According to ML-r²SCAN, MnCo4Ir2B5 (P-3m1) has a magnetic moment per atom of 0.001 μB/atom.
According to ML-r²SCAN, Co2 La2 Sc1 (C2/c, No. 15) has a magnetic moment per atom of 0.001 μB/atom.
At the ML-r²SCAN level, BaScRuO6 (P312) shows a magnetic moment per atom of 0.100 μB/atom.
According to ML-r²SCAN, Ga6 N1 Se1 Tl6 (P-3m1, No. 164) has a magnetic moment per atom of 0.000 μB/atom.
At the ML-r2SCAN+U level, NbAsO2Br (P21/m) shows a magnetic moment per atom of 0.000 μB/atom.
According to ML-r²SCAN, La2 O5 Sr2 (C2/m, No. 12) has a magnetic moment per atom of 0.000 μB/atom.
According to ML-r2SCAN+rVV10, As1 O3 Sc1 (P6₃22, No. 182) has a magnetic moment per atom of 0.000 μB/atom.
According to ML-r²SCAN, antiperovskite Na₃OBr has a magnetic moment per atom of 0.000 μB/atom.